ML-r2SCAN+rVV10 gives GaC<sub>4</sub>P<sub>2</sub>H<sub>4</sub>I<sub>3</sub> (P-1, No. 2) an electron density of states mass of 3 m_e.